aluminum vanadate in Cmcm, no. 63, $\mathrm{O_{i}}$ defect; ML-r²SCAN with HSE06 band edges (remark: further charges may be stable); transition level ε(0/-1) measured from the VBM 3.29 eV
CoSb/6H-SiC(000$\bar{1}$); ML-r²SCAN with HSE06 band edges (remark: this method failed a lab check); E$_{c}$ − E$_{F}$ at the interface 1.22 eV
MnNi$_{4}$Be$_{2}$Ti in P4/mmm, no. 123; ML-DFT (r2SCAN); estimated band-gap energy 0.00 eV
GdPtSb in F-43m; ML-DFT (r2SCAN) (remark: without LO-TO splitting); highest Γ-point phonon frequency 150 cm-1
SrCl$_{2}$O$_{4}$ bilayer; ML-r²SCAN+rVV10 (remark: this method failed a lab check); work of adhesion 0.317 J m-2
BaPdCuAl in R3m, no. 160; ML-DFT (r2SCAN); shear elastic modulus 21.1 GPa
ZrPO$_{4}$ in I4$_{1}$md, no. 109; ML-PBEsol+U; static dielectric constant ε$_{0}$ 14.0
Hf2Te3 in C2/m, (100) surface; ML-r²SCAN+rVV10; WF 4.12 eV
antimony in R$\bar{3}$m, no. 166, isolated Hf impurity; ML-r²SCAN+rVV10; heat of solution with respect to the pure elemental solute 0.71 eV
melt-quenched amorphous Zn$_{0.53}$Si$_{0.35}$B$_{0.12}$O$_{1.41}$; ML-r²SCAN+rVV10 (remark: a learned potential made the glass); density (d) 3.77 g/cc
RhAsP in P2$_{1}$/c, no. 14; ML-DFT (r2SCAN); enthalpy of formation -0.68 eV atom⁻¹
Li4(OH)3F in P21/m; ML-hybrid DFT (HSE06); clamped-ion dielectric permittivity ε(∞) 2.03
C$_{5}$H$_{5}$Cl$_{2}$Ti in C2/c, no. 15; ML-r²SCAN+rVV10; effective mass of electrons 12.8 m0
CrFe$_{3}$BiRh$_{2}$ in I$\bar{4}$2m, no. 121; ML-DFT (r2SCAN); ω$_{p}$ 3.04 eV
germanium diiodide in P$\bar{3}$m1, no. 164; ML-HSE06+D3; estimated band-gap energy 2.55 eV
BaAg$_{2}$Te$_{2}$ in Pnma, no. 62, $\mathrm{H_{i}}$ defect; an ML model of the study of a defect (r²SCAN, against HSE06's band edges) (remark: further charges may be stable); defect formation energy at mid-gap under the most favorable growth conditions 1.78 eV
MgZr$_{2}$O$_{4}$ in I4$_{1}$/a, no. 88, migration of the Mg vacancy, ion charge: 2, path: the easiest; ML-HSE06 on a learned potential's paths; activation barrier for hopping 0.99 eV
CuAu$_{2}$TaTe$_{4}$ in P$\bar{4}$2m, no. 111, (112)-oriented surface; ML-DFT (r2SCAN); surface energy γ 0.49 J m-2
GeOs$_{2}$PtS$_{4}$ in P1, no. 1; ML-DFT (r2SCAN); estimated band-gap energy 0.00 eV
Ba$_{8}$La$_{4}$Pa$_{3}$SbS$_{24}$ in C2, no. 5; ML-r²SCAN+rVV10; enthalpy of formation -2.16 eV atom⁻¹
SrGa2As2 in P2/m, W on As's site; ML-DD-RSH-CAM (remark: further charges may be stable); transition level ε(+1/0) measured from the VBM 0.08 eV
LaY$_{4}$Mg$_{3}$Zn$_{8}$Au$_{8}$ in Fdd2, no. 43; ML-DFT-PBEsol; electrical resistivity at 300 K 58 uOhm cm
K$_{2}$LiCoH$_{6}$ in R$\bar{3}$m, no. 166, (0001)-oriented surface; ML-DFT (r2SCAN); ionization potential 3.01 eV
CuSc$_{6}$Hf$_{2}$N$_{9}$ in Cm, no. 8, (20$\bar{1}$)-oriented surface; ML-r²SCAN+rVV10; ionization potential 3.83 eV
ZnP$_{2}$O$_{4}$ in P2$_{1}$/c, no. 14, $\mathrm{Sn_{Zn}}$ defect; ML-r²SCAN+rVV10 with HSE06 band edges (remark: further charges may be stable); transition level ε(+1/0) measured from the VBM 1.73 eV
MgMn3NbIn2Ir12 in Pc; ML-DFT (r2SCAN); ω$_{p}$ 2.40 eV
inverse perovskite Sr$_{3}$GeO in Pnma, no. 62; ML-DFT (r2SCAN); bulk modulus K 49.5 GPa
NaGaP$_{2}$S$_{6}$ in Fdd2, no. 43; ML-DFT (r2SCAN); shear elastic modulus 11.0 GPa
melt-quenched amorphous silicon aluminum oxynitride (Si$_{0.66}$Al$_{0.34}$O$_{1.495}$N$_{0.223}$); ML-r²SCAN+rVV10 (remark: a learned potential made the glass); density (d) 2.57 g/cc
amorphous Sb16Te71As13; ML-r²SCAN+rVV10 (remark: a learned potential made the glass); density (d) 5.74 g/cc
Al$_{3}$Co$_{13}$Si$_{19}$Mo$_{16}$Pd$_{6}$ in Cm, no. 8; ML-DFT (r2SCAN); ω$_{p}$ 1.65 eV
Ba0.5Sr0.5Zr0.25Hf0.75O3/SrHfO3 on LaInO3(001); an ML model of a dielectric-dependent hybrid with spin–orbit coupling (remark: this method failed a lab check); VBO (Ba$_{0.5}$Sr$_{0.5}$Zr$_{0.25}$Hf$_{0.75}$O$_{3}$ − SrHfO$_{3}$) 0.02 eV